Rough figures, taken from calculations and perturbed at random

Task: estimate the approximate HSE06 result for C on N's site next to Sc on Ga's site in wurtzite GaN (remark: the host may rearrange around C_N(+3)).
Answer: binding energy (positive if they attract) (C_N(+3) + Sc_Ga(0) → C_N–Sc_Ga(+3)) 0.35 eV

Q: What does approximate HSE06 give for the nearest-neighbour configuration of Hf at a site normally held by Si and the Al-on-Si substitution in α-quartz SiO2 (remark: the host may rearrange around Al_Si–Hf_Si(+1))?
A: The energy gain upon Al_Si(+1) + Hf_Si(0) → Al_Si–Hf_Si(+1) is -0.17 eV.

Q: What does approximate HSE06 give for Al occupying one B site immediately neighbouring Al on the B sublattice in bulk hexagonal BN (remark: Al_B–Al_B(0) has rearranged away from the named sites)?
A: The E_B (neutral) is 0.89 eV.

Task: estimate the approximate HSE06 result for Al substituting for Hf paired with a Ti atom occupying a Hf site in monoclinic HfO2 (P21/c).
Answer: complex binding energy with E_F at mid-gap 0.1 eV

Task: estimate the approximate HSE06 result for the B-on-Si substitution adjacent to a single Si vacancy in 4H-SiC (remark: B_Si–v_Si can rearrange into a lower defect; v_Si can rearrange into a lower defect).
Answer: binding energy (positive if they attract) (B_Si(-1) + v_Si(0) → B_Si–v_Si(-1)) 0.2 eV

Q: What does approximate HSE06 give for a vacant Ge site paired with the Ga-on-Ge substitution at nearest-neighbour distance in germanium?
A: The binding energy (positive if they attract) (Ga_Ge(-1) + v_Ge(0) + h⁺ → Ga_Ge–v_Ge(0)) is 0.58 eV.

Task: estimate the approximate HSE06 result for interstitial H beside N substituting for O in monoclinic ZrO2 (P21/c) (remark: N_O–H_i(+6) may not be converged).
Answer: binding energy (positive if they attract) (N_O(+5) + H_i(+1) → N_O–H_i(+6)) -0.4 eV

Q: What does approximate HSE06 give for B on Al's site next to O on N's site in wurtzite AlN?
A: The binding energy for E_F pinned at the conduction band's bottom is 1.08 eV.

Q: What does approximate HSE06 give for an interstitial O atom adjacent to one O atom in an interstitial position in β-Ga2O3?
A: The fixed-charge binding energy for O_i(-2) + O_i(0) → O_i–O_i(-2) is 1.45 eV.

Task: estimate the approximate HSE06 result for the 1NN complex of Mg on the In sublattice with the Sn-on-In substitution in bixbyite In2O3.
Answer: charge-conserving binding energy for Mg_In(-1) + Sn_In(+1) → Mg_In–Sn_In(0) 0.59 eV

Q: What does approximate HSE06 give for substitutional Ga on the Si site immediately neighbouring In substituting for Si in silicon?
A: The complex binding energy for total charge -2 is 0.09 eV.

Task: estimate the approximate HSE06 result for a nearest-neighbor pair of a vacant As site and Se in place of one As atom in zinc-blende GaAs (remark: Se_As–v_As can rearrange into a lower defect; v_As can rearrange into a lower defect).
Answer: binding energy of the +2 complex 0.29 eV

Q: What does approximate HSE06 give for Mg on Al's site next to N on O's site in theta-Al2O3?
A: The pair binding energy (Mg_Al(-1) + N_O(+2) → Mg_Al–N_O(+1)) is 1.3 eV.